## As₂₃Te₁₂Se₆₅ glass (at.%)
ML-r²SCAN+D3 results
remark: a learned potential made the glass
ΔE_f: 0.03 eV per atom

## crystalline TaNb on top of Al₂O₃, with 4.5 interfacial O atoms per nm²
ML-r2SCAN results
remark: a learned potential made the glass; this method failed a lab check
Φ_m,eff: 4.05 eV

## ordered Ga₀.₂₅Al₀.₇₅N [Pmn2₁], H interstitial, at the chemical potential limit most favorable to the defect
ML-r²SCAN with HSE06 band edges results
remark: further charges may be stable
ΔH_f (E_F = E_VBM + E_g/2): 2.33 eV

## Ca2InZn3Ga4 [P-4m2]
ML-r2SCAN results
ω_p: 5.51 eV

## MgTe/MgSe0.25Te0.75 on CdSe0.375Te0.625(110)
ML-HSE06 with spin–orbit coupling results
remark: this method failed a lab check
ΔE_v (MgTe relative to MgSe₀.₂₅Te₀.₇₅): 0.09 eV

## Ru₃Cu on top of HfO₂
ML-r2SCAN results
remark: a learned potential made the glass; this method failed a lab check
Φ_m,eff: 4.28 eV

## CaSc10Si5Sb4 [P-4]
ML-r2SCAN results
bulk modulus B_0: 73 GPa

## Ga₁₅MoO₃₂ [P1]
ML-r2SCAN results
bulk modulus B_0: 195 GPa

## InLa₃As₄ [P-43m], vacancy on the As sublattice
ML-DD-RSH-CAM results
remark: further charges may be stable
(+/0) defect level above the top of the valence band: 0.84 eV

## MgY₄Te₇ [P-3m1]
ML-HSE06+D3 results
predicted energy band gap: 1.24 eV

## Ca3Au3Sb4 [I-43d], interstitial Au
ML-DD-RSH-CAM results
remark: further charges may be stable
(+/0) defect level above the top of the valence band: 0.67 eV

## Y₃Zr₃Ni₂Ir₃Pd₂ [P-6m2]
ML-r2SCAN results
predicted energy band gap: 0.00 eV

## CuRhO₂(10-14)/Sr₃SiO₅(101)
ML-r²SCAN+rVV10 results
remark: this method failed a lab check
W_sep: 1.79 J/m²

## Ge₉Te₂₇Se₆₄ glass (at.%)
ML-r²SCAN+rVV10 results
remark: a learned potential made the glass
E: 15.0 GPa

## Au, Si at infinite dilution
ML-r2SCAN results
enthalpy of solution from the pure element: 0.98 eV

## Pd₃Sn₂Ge(0 1 0) surface [Cmcm]
ML-r2SCAN results
CO adsorption energy (r2SCAN): -0.65 eV

## SiO₂–MgO–Al₂O₃ glass (58.2 mol% SiO₂, 36 mol% MgO, 5.8 mol% Al₂O₃)
ML-r2SCAN results
remark: a learned potential made the glass
static dielectric constant ε_0: 6.28

## Sc2CoGeSn3 [Cmcm], (150) surface
ML-r2SCAN results
surface formation energy: 0.94 J/m²

## ScRu₄P₂ [P4₂/mnm]
ML-r2SCAN results
ω_p: 3.24 eV

## HgCdS (Hg fraction 0.3125)/CdSTe (Te fraction 0.0625) heterojunction, coherently strained to (001)-oriented InAs₀.₆₂₅P₀.₃₇₅
ML-HSE06 with spin–orbit coupling results
remark: this method failed a lab check
ΔE_c (CdS₀.₉₃₇₅Te₀.₀₆₂₅ relative to Hg₀.₃₁₂₅Cd₀.₆₈₇₅S): 0.40 eV

## Rb2YZr2MnAl6Pd9 [P-3m1]
ML-r2SCAN results
ΔH_f: -0.70 eV per atom

## amorphous Ta96As4 oxide
ML-r²SCAN+rVV10 results
remark: a learned potential made the glass
ρ: 7.33 g/cm3

## BaH₂Te₂O₈ [C2/c]
ML-r2SCAN results
remark: without LO-TO splitting
highest-frequency Γ mode without LO–TO splitting: 3243 cm-1

## Na(110) on top of Ti-terminated TiB₂(0001)
ML-r²SCAN+rVV10 results
remark: this method failed a lab check
W_sep: 1.44 J/m²